Surrogate-model predictions

cubic HfC (100)/cubic LaSe (100) interface by ML-r²SCAN+rVV10 -> ideal work of separation (W_sep) 1.17 J/m2
cubic Mo3Si (110)/tetragonal NbP (001) interface by ML-r²SCAN+rVV10 -> ideal work of separation (W_sep) 4.59 J/m2
Cmcm TiSi2(010) on P63/m Ti3Se4(10-10) by ML-r²SCAN+rVV10 -> ideal work of separation (W_sep) 2.01 J/m2
SnSe (010) [Cmcm]/orthorhombic As2O5 (100) interface by ML-r²SCAN+rVV10 -> ideal work of separation (W_sep) 1.34 J/m2
cubic Yb (111)/hexagonal Zr5Al3C (10-11) interface by ML-r²SCAN+rVV10 -> ideal work of separation (W_sep) 2.07 J/m2
cubic LaTe (100)/marcasite-type CuSe2 (001) interface by ML-r²SCAN+rVV10 -> ideal work of separation (W_sep) 2.11 J/m2
hexagonal Si3N4 (10-10)/cubic BAs (110) interface by ML-r²SCAN+rVV10 -> ideal work of separation (W_sep) 1.62 J/m2
monoclinic Ni3Sn4 (100)/rhombohedral NaInS2 (10-14) interface by ML-r²SCAN+rVV10 (remark: this method failed a lab check: work of separation) -> ideal work of separation (W_sep) 1.36 J/m2
wurtz-stannite AgCd2GaS4 (110)/antifluorite Li2O (111) interface by ML-r²SCAN+rVV10 -> ideal work of separation (W_sep) 0.31 J/m2
pyrochlore Bi2Ir2O7 (100)/δ-Ni2Si (100) interface by ML-r²SCAN+rVV10 -> ideal work of separation (W_sep) 2.26 J/m2
orthorhombic Rb2P3 (111)/zinc-blende AlSb (110) interface by ML-r²SCAN+rVV10 -> ideal work of separation (W_sep) 0.55 J/m2
tetragonal Cr5B3 (001)/orthorhombic Rb2Se3 (010) interface by ML-r²SCAN+rVV10 (remark: this method failed a lab check: work of separation) -> ideal work of separation (W_sep) 2.51 J/m2